TiZr3C4 (Pm-3m), neutral missing carbon atom, C-rich conditions; ML-DFT (r2SCAN); formation energy 0.60 eV
Ta6NbRh3 (P2/m), (11-4)-oriented surface; ML-DFT (r2SCAN); E_vac − EF 4.48 eV
Cu3Au(111)/ML PdSe2; ML-r²SCAN+rVV10 with HSE06 band edges (remark: this method failed a lab check); electron injection barrier 0.86 eV
Pt3Bi4Se2 (P31m); ML-r²SCAN+rVV10; modulus of elasticity in shear 19.6 GPa
Al12GaAs3 (Pmmm); ML-DFT (r2SCAN); intraband plasma frequency 7.97 eV
BL CdCl2; ML-r²SCAN+rVV10 (remark: this method failed a lab check); interlayer separation energy 0.181 J m⁻²
As19P19H34O2 (P-1); ML-r²SCAN+rVV10; hole eff. mass 3.5 m0
Al4As2Se3 (Cc); ML-DFT (r2SCAN); bulk modulus B 48.4 GPa